Output of a DFT surrogate for real and hypothetical materials

ML-r2SCAN and r2SCAN+rVV10 predicts that lithium bismuth cadmium chloride (Li$_{4}$Bi$_{2}$CdCl$_{12}$) [R$\bar{3}$m] has a static dielectric constant κ of 10.4.
ML-HSE06 with spin–orbit coupling gives the Si$_{1-x}$Sn$_{x}$ (x = 0.125)–Al$_{0.6875}$Ga$_{0.3125}$As$_{0.25}$Sb$_{0.75}$ heterointerface, pseudomorphic on Si$_{0.875}$Sn$_{0.125}$(001) (remark: this method failed a lab check) a CBO (Al$_{0.6875}$Ga$_{0.3125}$As$_{0.25}$Sb$_{0.75}$ − Si$_{0.875}$Sn$_{0.125}$) of 0.38 eV.
ML-r²SCAN gives CsLiGa$_{2}$Te$_{2}$Cl$_{4}$ (010) [C2/c] an ionization potential of 5.84 eV.
ML-HSE06 gives yttrium platinum germanide (YPtGe) [F$\bar{4}$3m] an estimated bandgap energy of 0.00 eV.
ML-r²SCAN gives RuWO$_{4}$N [P$\bar{4}$2$_{1}$m] a G-modulus of 106 GPa.
ML-r²SCAN gives Ba$_{4}$CeYGa$_{2}$Te$_{10}$ [Cmc2$_{1}$] a G-modulus of 16.6 GPa.
ML-r2SCAN+rVV10 gives silver scandium fluoride (Ag$_{5}$ScF$_{8}$) [I$\bar{4}$] a Tr(κ$_{L}$)/3 of the isotopically pure material at 300 K (BTE, r2SCAN functional) of 0.67 W m⁻¹ K⁻¹.
ML-r²SCAN predicts that barium magnesium tin oxide (Ba$_{3}$MgSn$_{2}$O$_{9}$) [P$\bar{3}$m1] has an intrinsic resistivity at 300 K of 74 μΩ-cm.
ML-r²SCAN gives europium magnesium tantalum oxide (Eu$_{2}$MgTaO$_{6}$) [P2$_{1}$/c] an E$_{form}$ of -3.30 eV per atom.
ML-r²SCAN gives potassium lithium neptunium oxide (K$_{3}$LiNp$_{2}$O$_{9}$) [P1] an electron effective mass of 26.1 m0.
ML-HSE06 predicts that copper magnesium oxide (Cu$_{3}$Mg$_{16}$O$_{19}$) [R$\bar{3}$] has an estimated bandgap energy of 3.14 eV.
ML-r2SCAN+U predicts that SrVO(PO4) [C2/c] has a hole effective mass m$_{h}$* of 1.96 m0.
ML-r²SCAN gives a neutral vacancy on the oxygen sublattice in radium tantalum oxide (RaTa$_{2}$O$_{6}$) [P$\bar{3}$1m] (O-rich) a formation energy E$_{f}$ of 6.37 eV.
ML-r²SCAN gives glassy BaO-CaO (49 mol% CaO, balance BaO) (remark: a learned potential made the glass) an ε$_{s}$ of 16.2.
ML-r2SCAN+rVV10 predicts that Pd(001) bonded to rock salt-type TiC(001) (remark: this method failed a lab check) has a work of separation W$_{sep}$ of 3.29 J/m².
ML-r2SCAN+rVV10 gives amorphous Al65La35 oxynitride with 5% N (remark: a learned potential made the glass) a mass density of 4.49 g/cm^3.